Machine-learning estimates for real and hypothetical materials (not simulated directly):

When melilite-type Na$_{2}$LiBe$_{2}$F$_{7}$ is calculated with ML-r2SCAN, the mean linear thermal expansion at 300 K is 26.4 ppm/K.
When LiAu$_{4}$PdSn$_{6}$ (space group P$\bar{4}$2m, No. 111) is calculated with ML-r²SCAN, quasi-harmonic to first order, the mean linear thermal expansion at 300 K by r2SCAN is 17.1 10⁻⁶/K.
When Sr$_{3}$SiO$_{5}$ (space group I4/mcm, No. 140) is calculated with ML-r2SCAN, the mean linear thermal expansion at 300 K is 13.1 ppm/K.
We ran ML-r²SCAN, quasi-harmonic to first order on UIr3Si7 (space group R-3c) and found that its mean linear thermal expansion at 300 K by r2SCAN is 6.6 10⁻⁶/K.